Properties predicted by machine learning for known or invented materials (not first-principles results).

We ran ML-DFT-r2SCAN on In11Sc28 in #44 and found that its predicted band gap E_g is 0.00 eV. We ran ML-DFT-r2SCAN on Au8HfZn2 in #12 and found that its predicted band gap E_g is 0.00 eV. We ran ML-r2SCAN+rVV10 on SiNb4Se8 in R3m and found that its predicted band gap E_g is 0.00 eV. When Ce2NpRb3S6 in #12 is calculated with ML-r2SCAN+rVV10, the predicted band gap E_g is 0.63 eV. We ran ML-DFT-r2SCAN on HfZrSi2 in I4mm and found that its predicted band gap E_g is 0.00 eV. When GaAsO4·H2O in #15 is calculated with ML-r2SCANh, the predicted band gap E_g is 4.92 eV. We ran ML-r2SCAN+U on C2MgMnO6 in #148 and found that its predicted band gap E_g is 4.59 eV. When Mg10Sc3AlZn in P1 is calculated with ML-DFT-r2SCAN, the predicted band gap E_g is 0.00 eV.